Estimates, from a fitted model

# ML-estimated ΔH_f [eV/at.]; ML-estimated Young's modulus [GPa]; ML-estimated room-temperature thermal conductivity [W/(m K)]; ML-estimated shear modulus μ [gigapascals]
CsAgTe (I4/mmm) -0.73 30.3 0.74 11.8
P0.3Cr5.7N5.4 -0.71 433 10.6 183
Mg3Al18Cr2 -0.12 125 10.1 47.3
Fe3Si2Ag9O13 -1.27 67 1.44 25.0
Ti0.98Zr0.02H1.5 -0.46 142 20.3 55
InSBr -0.90 31.7 1.79 12.5
ZrCo2Ni (Fm-3m) -0.36 182 29.0 66
Sr2NiI2O2 -2.10 53 2.26 21.0
F3HoSZn -3.10 101 2.20 38.9
NaEuF4 -3.81 79 3.36 30.1
V4GaClO11 -2.25 72 2.36 28.4
MgB2Cu -0.12 206 56 84
La1.8Te0.2C2.949 -0.44 106 4.65 41.5
BaN -0.64 43.7 1.80 17.3
IrGe3 -0.11 140 9.0 54
AuCO2 (P21/c) -0.69 27.6 3.00 10.9